LaYGa2 (P4/mmm) by ML-r2SCAN -> shear modulus 32.1 GPa